A fitted model's guesses for known or invented materials:

Compound, Symmetry, Method, Interband ε2 (0.5 eV)
SrPt2Sn3, #63, ML-r2SCAN, 46
Mg3Zn10Si3Ag2Au8, #160, ML-r2SCAN, 97
SrYPt4Si4, P4mm, ML-r2SCAN, 65
Y6In12SiRh5, #65, ML-r2SCAN, 61
La2Au5Ge3, Pmna, ML-r2SCAN, 70
La4F3In, R-3m, ML-r2SCAN, 42.7
Cr8O3N, #12, ML-r2SCAN, 27.6
Sc6SbO12, R-3, ML-r2SCAN, 7.2
Sr2Ni3PdP4, #115, ML-r2SCAN, 63
HoFe5N3, #12, ML-r2SCAN, 40.3
Ti2AlAg, #166, ML-r2SCAN, 48
Sm6C2O3N, #12, ML-r2SCAN, 1.35